SrCa2P2 (space group P-3m1), La on Ca's site, in the growth that favours it most by ML-r²SCAN+rVV10 with HSE06 band edges (remark: further charges may be stable) => formation energy ΔE_f with the Fermi level at the center of the bandgap 0.1 eV
tetragonal AgMg2GaSe4 (space group I-42m), Mg_{Ga}, in the growth that favours it most by ML-r²SCAN+rVV10 with HSE06 band edges (remark: further charges may be stable) => formation energy ΔE_f with the Fermi level at the center of the bandgap 0.4 eV
orthorhombic MgGaON (space group Pca21), H_{i} by an ML model of the study of a defect (r²SCAN, against HSE06's band edges) (remark: further charges may be stable) => formation energy of the defect with the Fermi level at mid-gap, under growth conditions that favour it 1.1 eV
tetragonal AgCd2InSe4 (space group I-42m), v_{Cd}, in the growth that favours it most by ML-r²SCAN+rVV10 with HSE06 band edges (remark: further charges may be stable) => formation energy ΔE_f with the Fermi level at the center of the bandgap 1.6 eV
triclinic CaCd3S4 (space group P-1), La_{Ca} by an ML model of the study of a defect (r²SCAN+rVV10, against HSE06's band edges, with one trapped carrier's self-interaction removed) (remark: further charges may be stable) => formation energy of the defect with the Fermi level at mid-gap, under growth conditions that favour it -0.5 eV
monoclinic Ca2MgO3 (space group P21/m), v_{Mg}, in the growth that favours it most by ML-r²SCAN with HSE06 band edges (remark: further charges may be stable) => formation energy ΔE_f with the Fermi level at the center of the bandgap -0.2 eV
Cd4SeS3 (space group R3m), Li on Cd's site, in the growth that favours it most by ML-r²SCAN+rVV10 with HSE06 band edges (remark: further charges may be stable) => formation energy ΔE_f with the Fermi level at the center of the bandgap 0.3 eV
rhombohedral WS2 (space group R3m), S_{i}, in the growth that favours it most by ML-r²SCAN+rVV10 with HSE06 band edges (remark: further charges may be stable) => formation energy ΔE_f with the Fermi level at the center of the bandgap 3.3 eV
cubic Si (space group Fd-3m), Ga_{Si} by an ML model of the study of a defect (r²SCAN, against HSE06's band edges) (remark: further charges may be stable) => formation energy of the defect with the Fermi level at mid-gap, under growth conditions that favour it 0.5 eV
trigonal In2TeO6 (space group P321), H_{i}, in the growth that favours it most by ML-r²SCAN with HSE06 band edges (remark: further charges may be stable) => formation energy ΔE_f with the Fermi level at the center of the bandgap -0.6 eV
rhombohedral GaAlP2 (space group R3m), Ga_{Al}, in the growth that favours it most by ML-r²SCAN with HSE06 band edges (remark: further charges may be stable) => formation energy ΔE_f with the Fermi level at the center of the bandgap 0.0 eV
SrBi2O4 (space group C2/m), Co on Sr's site, in the growth that favours it most by ML-r²SCAN+rVV10 with HSE06 band edges (remark: further charges may be stable) => formation energy ΔE_f with the Fermi level at the center of the bandgap 1.0 eV
tetragonal BeGeP2 (space group I-42d), H_{i}, in the growth that favours it most by ML-r²SCAN with HSE06 band edges (remark: further charges may be stable) => formation energy ΔE_f with the Fermi level at the center of the bandgap 1.9 eV
Ca5ZnO6 (space group C2/m), Br on O's site, in the growth that favours it most by ML-r²SCAN with HSE06 band edges (remark: further charges may be stable) => formation energy ΔE_f with the Fermi level at the center of the bandgap 1.8 eV
monoclinic SnNbO4 (space group Cm), Co_{i} by an ML model of the study of a defect (r²SCAN, against HSE06's band edges) (remark: further charges may be stable) => formation energy of the defect with the Fermi level at mid-gap, under growth conditions that favour it 0.9 eV
orthorhombic Hf5Be4Ge3O20 (space group Cmcm), Ru_{Hf}, in the growth that favours it most by ML-r²SCAN with HSE06 band edges (remark: further charges may be stable) => formation energy ΔE_f with the Fermi level at the center of the bandgap 1.4 eV